Values estimated by a neural network for known or invented materials.

Q: What does ML-r²SCAN give for the (011) surface of Ag2ZnGa5 [P1]?
A: The E_surf is 0.61 J m⁻².

Task: estimate the ML-HSE result for Fe2Sc2OF10 [Fmmm].
Answer: formation energy from the elements -3.32 eV atom⁻¹

Task: estimate the ML-r²SCAN result for Ag5Ca5Zn2 [C2/m].
Answer: ω_p 4.18 eV

Task: estimate the ML-r2SCAN+rVV10 result for the interface between Ag (001) and Ta2Si (112) (CuAl2 type) (remark: this method failed a lab check).
Answer: ideal work of separation 2.60 J m⁻²

Task: estimate the ML-r2SCAN with HSE06's shift result for non-crystalline silicon titanium oxynitride (Ti/(Si+Ti) = 0.21, N/(N+O) = 0.16) (remark: a learned potential made the glass; this method failed a lab check).
Answer: predicted Tauc-plot optical bandgap 4.04 eV

Task: estimate the ML-r2SCAN+rVV10 result for a rhombohedral Al2O3 (11-23)/hexagonal Ba4Ta2O9 (10-10) junction (remark: this method failed a lab check).
Answer: ideal work of separation 1.50 J m⁻²

Q: What does ML-r2SCAN+rVV10 with HSE06 band edges give for Ag(111) on Al2SiO5(001) (andalusite structure)?
A: The Φ_Bn is 3.62 eV.

Task: estimate the ML-r²SCAN result for a dilute S solute in copper [Fm-3m].
Answer: solution enthalpy referenced to the pure solute element 0.70 eV

Task: estimate the ML-r²SCAN result for Ni3V5Y4 [R-3m].
Answer: bulk modulus 89 GPa

Q: What does ML-HSE give for MoNb2O10Te2 [C2/c]?
A: The predicted electronic band gap is 1.68 eV.

Q: What does ML-r²SCAN give for Be3O4Zn [Pmn2_1]?
A: The effective mass of a hole (m*_h) is 1.93 m_0.

Task: estimate the ML-evGW0 result for Ag16InAl7B8O32 [I-4].
Answer: predicted electronic band gap 2.68 eV